According to ML-r2SCAN, Ba<sub>11</sub>Pt<sub>4</sub>In<sub>9</sub> in Cmmm, No. 65 has a formation energy of -0.65 eV/atom.

At the ML-r²SCAN+rVV10 level, the Pt-terminated PtCoO<sub>2</sub>(0001)–RuAl(110) interface (remark: this method failed a lab check) shows a work of separation of 5.61 J/m².

According to ML-HSE06, Tl(IO<sub>3</sub>)(SeO<sub>4</sub>) in P1, No. 1 has an estimated band gap of 3.43 eV.

At the ML-r2SCAN level, ScHO in P3121 shows a mean lattice thermal conductivity with one isotope of each element at 300 K by the Boltzmann equation in r2SCAN of 11.7 W/(m K).

At the ML-r2SCAN level, VPd2 on 4H-SiC(0001) shows an interface energy of 1.10 J/m².

According to ML-r²SCAN+rVV10, a hexagonal TaSi<sub>2</sub>(10-11)/cubic MgAl<sub>2</sub>O<sub>4</sub>(100) junction (remark: this method failed a lab check) has a work of separation of 1.87 J/m².

At the ML-r²SCAN+rVV10 with HSE06 band edges level, a cubic YPt<sub>3</sub>(111) contact on SiC(110) [F-43m] (remark: this method failed a lab check) shows an electron barrier of 0.75 eV.

According to an ML model of a dielectric-dependent hybrid + SOC, the junction between β-AlGa<sub>0.5</sub>In<sub>0.5</sub>O<sub>3</sub> and β-Ga<sub>1.25</sub>Al<sub>0.75</sub>O<sub>3</sub>, coherently strained to (001)-oriented β-Al<sub>0.75</sub>Ga<sub>1.25</sub>O<sub>3</sub> (remark: this method failed a lab check) has a hole barrier from the first layer into the second of 0.20 eV.

According to ML-r²SCAN with HSE06 band edges, a cobalt substitutional on aluminum in In<sub>3</sub>AlN<sub>4</sub> in Cm, No. 8 (remark: further charges may be stable) has a transition level above valence band (+1/0) of 0.79 eV.

According to ML-r²SCAN+rVV10, Sb<sub>2</sub>Bi in P-3m1, No. 164 has a mean linear thermal expansion at 300 K of 12.7 ppm/K.

According to ML-r2SCAN, the Dy<sub>2</sub>Mo<sub>3</sub>O<sub>12</sub>(110) surface in P-42<sub>1</sub>m, No. 113 has a surface energy of 0.64 J/m2.

According to ML-HSE06, In on Cd's site in Cd4TeSe3 in P-43m (remark: further charges may be stable) has a transition level above valence band (+1/0) of 1.40 eV.

At the ML-r2SCAN level, the Si(111)/VIr<sub>3</sub> interface shows an interface energy of -0.24 J/m².

At the ML-r2SCAN level, the KLuMg<sub>6</sub>S<sub>8</sub>(0001) surface in P-3m1, No. 164 shows a surface energy of 0.53 J/m2.

According to ML-r2SCAN, Na<sub>2</sub>LiLa<sub>2</sub>As<sub>4</sub>P in P6<sub>3</sub>/mmc, No. 194 (at 300 K) has an isotopically pure lattice thermal conductivity of 2.04 W/(m K).

According to ML-r2SCAN, SrO<sub>2</sub> in I4/mmm, No. 139 has a static dielectric constant of 12.1.